None of the values below was calculated or measured; each is a machine-learned estimate of what the named method would yield. Some random noise has been added.

The association energy (energy released on pairing, with all species neutral) that surrogate HSE06 assigns to an extra Sc atom between lattice sites directly beside an interstitial Ni atom in ZnS is 1.4 eV.
Q: What is the surrogate r2SCAN segregation energy (negative when the best interface site is more stable than a site inside the semiconductor) for an extra Pt atom between lattice sites at the interface of V3Sn on Si(110) (remark: an idealized interface)? A: about -1.9 eV.
In the case of a cluster of two In and two Te substituted next to a vacancy in Si (Fd-3m), the total binding energy (fully separated minus clustered, neutral charge states throughout) from surrogate HSE06 is about 8.7 eV.
[surrogate r2SCAN] The interfacial segregation energy for the RhO2/SiGe(001) interface with Be substituting for Si (remark: an idealized interface) is about -1.83 eV.
For the Au(001)/Fe2P-type Pd2Si(0001) stack with a sheet density of 3.7e14 Cr atoms per cm² between the layers (remark: not checked against measurements), the work of adhesion (energy per area to part the interface into relaxed surfaces, leaving the impurity where the energy is lower) at the surrogate r2SCAN level of theory is 2.2 J/m2.
In this work, the best-site segregation energy for an extra Ti atom between lattice sites at the buried interface of La-covered Ge(001) (remark: an idealized interface) at the surrogate r2SCAN level is -2.9 eV.
Surrogate r2SCAN | a film of Cu(001) on VN(110) (rock salt structure) with Ti at 0.18 monolayer coverage at the interface (remark: not checked against measurements) | work of separation (relaxed, with the impurity staying on whichever surface gives the lower energy) | 2.4 J/m2
Our surrogate r2SCAN estimate of the bulk-to-interface transfer energy (dopant energy at the best interface site minus that in the semiconductor) for Co at an interstitial site at the interface that Si(110) forms with Sn (white tin) (remark: an idealized interface) is about -1.5 eV.
The surrogate HSE06 functional places the trapping energy (energy released when the neutral cluster binds one more neutral interstitial) for the complex formed when an interstitial Ni atom joins the vacancy-centred C3V cluster in Ge (Fd-3m) at about 2.6 eV.
Based on surrogate HSE06, the binding energy (neutral pair relative to its separate neutral parts, positive if bound) for a complex of interstitial Mo and the Cl_i defect at nearest-neighbour separation in silicon is estimated at -0.1 eV.
For a vacant Y site in the first coordination shell of vanadium substituting for Y in Y2O3 (Ia-3), the binding energy (energy released when two neutral defects form a neutral pair) at the surrogate HSE06 level of theory is about 6.10 eV.
We report the surrogate HSE06 total vacancy-dopant binding energy for a dopant-vacancy complex of composition CAs3V in silicon (remark: all defects neutral) as 6.1 eV.
The neutral-state binding energy that surrogate HSE06 assigns to one Ti atom in place of a host Ca atom with the Sr-on-Ca substitution as its nearest neighbour in CaF2 is 1.41 eV.
The surrogate HSE06 number for the defect-defect binding energy of the nearest-neighbour configuration of the Fe adatom and one Li atom in place of a host Mo atom in monolayer MoS2 (remark: all defects neutral) is 4.3 eV.
